Surrogate-model predictions

Formula  Space group  System  Functional  Remark  Result
monoclinic HfO2  P21/c  Si on Hf's site next to Si on O's site  estimated HSE06 hybrid DFT  -  E_bind for Si(Hf)^{0} + Si(O)^{2-} → (Si(Hf)–Si(O))^{2-} (positive if bound) 2.19 eV
ZnO  P63mc  K migration by the vacancy mechanism, wurtzite, on Zn's site, paired with a vacancy of Zn, charge -3  ML-predicted r2SCAN meta-GGA  -  migration barrier 1.54 eV
monoclinic HZO  Pc  Li–F defect pair (Li(Zr)–F(O)), ordered alloy  estimated HSE06 hybrid DFT  shallow levels aren't counted  (+/0) charge transition level above the VBM 0.9 eV
β-Si3N4  P63/m  Si on N's site next to Sn on Si's site  ML-predicted HSE06 hybrid DFT  shallow levels aren't counted  (2+/+) charge transition level below the CBM 4.25 eV
β-Ga2O3  C2/m  Zn on Ga's site next to interstitial N  estimated HSE06 hybrid DFT  shallow levels aren't counted  (3+/2+) charge transition level above the VBM 0.14 eV
wurtzite gallium nitride  P6_3mc  Y–Be defect pair (Y(Ga)–Be(Ga))  ML-HSE06 hybrid DFT  -  E_bind for E_F at the CBM (positive if bound) 0.2 eV
zinc-blende ZnS  F-43m  interstitial F diffusion, q=+1  ML-estimated r2SCAN meta-GGA  -  migration barrier 1.23 eV
baddeleyite (zirconium dioxide)  -  Ta–Lu defect pair (Ta(Zr)–Lu(Zr))  ML-estimated HSE06 hybrid DFT  shallow levels aren't counted  (+/0) charge transition level above the VBM 0.34 eV
BN  F-43m  Ga on B's site next to P on N's site  ML-estimated HSE06 hybrid DFT  -  E_bind for E_F at midgap (positive if bound) -0.54 eV
diamond (carbon)  -  Ti–B defect pair (Ti(C)–B(C))  ML-predicted HSE06 hybrid DFT  shallow levels aren't counted  (+/0) charge transition level above the VBM 0.66 eV
molybdenite (molybdenum disulphide)  P6_3/mmc  P–La defect pair (P(S)–La(Mo))  ML-predicted HSE06 hybrid DFT  shallow levels aren't counted  (−/2−) charge transition level above the VBM 1.12 eV
rutile SnO2  P42/mnm  Fe on Sn's site next to Ta on Sn's site  estimated HSE06 hybrid DFT  -  E_bind for Fe(Sn)^{+} + Ta(Sn)^{+} → (Fe(Sn)–Ta(Sn))^{2+} (positive if bound) -0.18 eV
alpha-quartz germania  P3_121  vacancy–Ca defect pair (Va(O)–Ca(Ge))  ML-HSE06 hybrid DFT  -  E_bind for Ca(Ge)^{0} + Va(O)^{2+} → (Ca(Ge)–Va(O))^{2+} (positive if bound) 2.2 eV
zinc-blende gallium phosphide  -  Zr–Si defect pair (Zr(Ga)–Si(Ga))  ML-predicted HSE06 hybrid DFT  shallow levels aren't counted  (+/0) charge transition level above the VBM 1.76 eV
rutile titanium dioxide  P4_2/mnm  Sc–Li defect pair (Sc(Ti)–Li(Ti))  surrogate HSE06 hybrid DFT  shallow levels aren't counted  (−/2−) charge transition level above the VBM 0.62 eV
2H-tungsten disulfide  -  Fe–Se defect pair (Fe(i)–Se(S))  surrogate HSE06 hybrid DFT  -  E_bind for neutral pair from neutral constituents (positive if bound) -0.02 eV
diamond cubic silicon  Fd-3m  complex of a vanadium interstitial and a Cl interstitial  estimated HSE06 hybrid DFT  -  E_bind for E_F at the VBM (positive if bound) 0.1 eV
HfSiO4  I41/amd  Re on Si's site next to a vacancy of O  estimated HSE06 hybrid DFT  shallow levels aren't counted  acceptor ionization energy (0/−) 4.97 eV
cubic scandia  Ia-3  Re–O defect pair (Re(Sc)–O(Sc))  ML-estimated HSE06 hybrid DFT  shallow levels aren't counted  (3+/2+) charge transition level above the VBM 2.02 eV
cuprite (copper(I) oxide)  -  Si–S defect pair (Si(Cu)–S(O))  ML-HSE06 hybrid DFT  shallow levels aren't counted  (+/0) charge transition level above the VBM 1.42 eV
C-type yttria  -  Sn–Se defect pair (Sn(Y)–Se(O))  estimated HSE06 hybrid DFT  -  E_bind for Se(O)^{0} + Sn(Y)^{3-} → (Se(O)–Sn(Y))^{3-} (positive if bound) 0.95 eV
CdTe  F-43m  O migration by the vacancy mechanism, zinc-blende, on Te's site, paired with a vacancy of Te, charge 0  estimated r2SCAN meta-GGA  -  migration barrier 1.71 eV
alpha-quartz silica  P3_221  Cr–P defect pair (Cr(i)–P(O))  estimated HSE06 hybrid DFT  shallow levels aren't counted  (3+/2+) charge transition level above the VBM 0.76 eV
zinc-blende SiGe  -  Li–Sb defect pair (Li(i)–Sb(Si)), ordered alloy  estimated HSE06 hybrid DFT  -  E_bind for Sb(Si)^{+} + Li(i)^{+} + 2 e⁻ → (Sb(Si)–Li(i))^{0} (positive if bound) 0.11 eV